Machine-learning estimates, not calculations

ML-predicted r2SCAN+rVV10 run on NiAl(110) on Nb2O5(100) (B-type pentoxide structure) (remark: this method failed a lab check: a work of adhesion's change between two substrates) finished: work of separation = 0.98 J/m²
ML-predicted r2SCAN+rVV10 run on P63/mmc Ta2GaC(0001) on P4mm BaTiO3(110) (remark: this method failed a lab check: work of separation) finished: work of separation = 2.25 J/m²
ML-predicted r2SCAN+rVV10 run on CaNb₂O₄(100) [Pbcm] deposited on SiSe₂(110) [Ibam] finished: work of separation = 0.75 J/m²
ML-predicted r2SCAN+rVV10 run on R-3m Ca2AsI(0001) on I4/mmm Bi2O2Te(103) finished: work of separation = 0.21 J/m²